Machine-learning estimates, not calculations

Q: What does surrogate HSE give for a complex of an Y atom occupying a Mo lattice site and the S self-interstitial in molybdenite (MoS$_2$) in P6$_3$/mmc?
A: The binding energy (isolated defects minus complex) for neutral pair from neutral constituents is 2.03 eV.

Q: What does ML-HSE give for As on Te's site next to C on Cd's site in zinc-blende CdTe in F-43m?
A: The binding energy (isolated defects minus complex) for neutral pair from neutral constituents is 1.2 eV.

Q: What does ML-HSE give for a complex of a Zr atom occupying a W lattice site and the Se vacancy in 2H-WSe$_2$ in P6$_3$/mmc?
A: The binding energy (isolated defects minus complex) for Zr$_{\mathrm{W}}$ (q = -2) + V$_{\mathrm{Se}}$ (q = 0) ⇌ (Zr$_{\mathrm{W}}$–V$_{\mathrm{Se}}$) (q = -2) is 0.33 eV.

Q: What does ML-HSE give for a complex of an As atom occupying a Zn lattice site and a Na atom occupying a Zn lattice site in B4 ZnO (remark: shallow levels aren't counted)?
A: The ε(0/+1) − E$_v$ is 1.89 eV.